Surrogate-model predictions for possibly hypothetical materials (not calculations)

ML-r2SCAN+rVV10 run on amorphous 73.1SiO₂·14.3Al₂O₃·12.6ZnO (remark: a learned potential made the glass) finished: density (d) = 2.60 g/cm^3
ML-r2SCAN run on a-Zr₆As₄B₉₀ (remark: a learned potential made the glass) finished: density (d) = 4.86 g/cm^3
ML-r2SCAN+rVV10 run on a-Sn₀.₆₇Al₀.₂₈Te₀.₀₅O₁.₅₆₉N₀.₁₉₄ (remark: a learned potential made the glass) finished: density (d) = 5.83 g/cm^3
ML-r2SCAN+rVV10 run on amorphous Y76Zr24 oxynitride with 11% N (remark: a learned potential made the glass) finished: density (d) = 5.17 g/cm^3
ML-r2SCAN run on Co₃₈Nb₃₇Fe₂₀B₅ metallic glass (remark: a learned potential made the glass) finished: density (d) = 8.46 g/cm^3
ML-r2SCAN+rVV10 run on amorphous Ta86Al11B3 oxide (remark: a learned potential made the glass) finished: density (d) = 7.01 g/cm^3
ML-r2SCAN run on amorphous Fe67B16Al13Cr4 (remark: a learned potential made the glass) finished: density (d) = 6.66 g/cm^3
ML-r2SCAN+rVV10 run on amorphous 27.7Al₂O₃·54SiO₂·10.9Li₂O·7.3B₂O₃ (remark: a learned potential made the glass) finished: density (d) = 2.46 g/cm^3